| compound | space group | case | theory | remark | trap level E_t − E_v (0/+1) [eV] |
|---|---|---|---|---|---|
| triclinic Fe2LaRaO5 | P-1 | oxygen vacancy | ML-HSE | further charges may be stable | 1.14 |
| Sn7GeO16 | Immm | interstitial H | ML-HSE | further charges may be stable | 2.85 |
| monoclinic TaRbO3 | C2/m | tungsten-for-tantalum substitution | ML-HSE | further charges may be stable | 3.76 |
| triclinic ScAu3O6 | P-1 | chlorine-for-oxygen substitution | ML-r2SCAN with HSE06 band edges | further charges may be stable | 1.69 |
| monoclinic In3Sc2YSe6 | C2/m | zirconium-for-yttrium substitution | ML-DD-RSH-CAM | further charges may be stable | 0.33 |
| AgIn5Se8 | P-42m | interstitial Fe | ML-DD-RSH-CAM | further charges may be stable | 1.70 |
| monoclinic Sn3O4 | P21/c | fluorine-for-oxygen substitution | ML-r2SCAN+rVV10 with HSE06 band edges | further charges may be stable | 2.14 |
| tetragonal Mo2InNaO8 | I-4 | manganese-for-molybdenum substitution | ML-r2SCAN with HSE06 band edges | further charges may be stable | 1.48 |